SnMgP₁₄ (Pnma, #62), (001) surface
functional: ML-r²SCAN+rVV10
valence band maximum below the vacuum level: 5.4 eV

Au₄SO₄W (P2₁3, #198), (210) surface
functional: ML-r²SCAN
valence band maximum below the vacuum level: 6.2 eV

Be₂Sr₂Sb₂S (R-3m, #166), (01-15) surface
functional: ML-r²SCAN+rVV10
valence band maximum below the vacuum level: 3.8 eV

Sr₅Sb₂O₂ (Ima2, #46), (100) surface
functional: ML-r²SCAN
valence band maximum below the vacuum level: 2.2 eV

HfFeO₃ (Pnma, #62), (101) surface
functional: ML-r²SCAN
valence band maximum below the vacuum level: 3.7 eV

Mg₃PoSe₂ (Immm, #71), (130) surface
functional: ML-r²SCAN+rVV10
valence band maximum below the vacuum level: 4.7 eV

C₁₆H₁₄S₂ (P-4n2, #118), (103) surface
functional: ML-r²SCAN+rVV10
valence band maximum below the vacuum level: 5.1 eV

PdN2O2F4 (Pmmn), (100) surface
functional: ML-r²SCAN+rVV10
valence band maximum below the vacuum level: 6.6 eV

Fr₈Fe₇Te₁₄RhSe₂ (C2/c, #15), (010) surface
functional: ML-r²SCAN+rVV10
valence band maximum below the vacuum level: 3.8 eV

TiRbTe₂ (C2/c, #15), (001) surface
functional: ML-r²SCAN+rVV10
valence band maximum below the vacuum level: 3.6 eV

CsBiO2 (C2/c), (010) surface
functional: ML-r²SCAN
valence band maximum below the vacuum level: 3.7 eV

MnLaCaSbO₆ (P1, #1), (111) surface
functional: ML-r²SCAN
valence band maximum below the vacuum level: 3.9 eV

AgRbS₃ (C2/c, #15), (010) surface
functional: ML-r²SCAN
valence band maximum below the vacuum level: 4.2 eV

CuLiCl₄ (C2/c, #15), (100) surface
functional: ML-r²SCAN+rVV10
valence band maximum below the vacuum level: 7.8 eV

NbRb₆Te₂Cl₃O₂ (Pmm2, #25), (100) surface
functional: ML-r²SCAN
valence band maximum below the vacuum level: 3.7 eV

CrCo₃NaSbO₆ (C2, #5), (100) surface
functional: ML-r²SCAN
valence band maximum below the vacuum level: 3.7 eV

ZrCaNd₂O₆ (P2₁/c, #14), (111) surface
functional: ML-r²SCAN
remark: 4f levels left out
valence band maximum below the vacuum level: 5.8 eV

strontium pyrotantalate (C2/m, #12), (201) surface
functional: ML-r²SCAN
valence band maximum below the vacuum level: 6.5 eV

CaMgMo2O8 (I-4m2), (001) surface
functional: ML-r²SCAN
valence band maximum below the vacuum level: 8.2 eV

MgCd4O8 (R-3m), (0001) surface
functional: ML-r²SCAN+U
valence band maximum below the vacuum level: 5.7 eV

Y₂CaGe₄O₁₂ (Cmme, #67), (111) surface
functional: ML-r²SCAN
valence band maximum below the vacuum level: 6.4 eV

TlFrBr₄ (I4₁/a, #88), (100) surface
functional: ML-r²SCAN+rVV10
valence band maximum below the vacuum level: 7.1 eV

CdK₂At₄ (P4/mmm, #123), (111) surface
functional: ML-r²SCAN+rVV10
valence band maximum below the vacuum level: 5.5 eV

ordered Sn₀.₁Si₀.₉C (P3m1, #156), (11-20) surface
functional: ML-r²SCAN
valence band maximum below the vacuum level: 5.4 eV